Machine-learning estimates, not calculations

Q: What does ML-DFT-HSE06 give for the Li_Hf-Ca_Hf complex in m-HfO2?
A: The binding energy E_b ((Ca_Hf–Li_Hf)⁰ formed from Ca_Hf⁰ + Li_Hf⁰, positive means attraction) is 1.25 eV.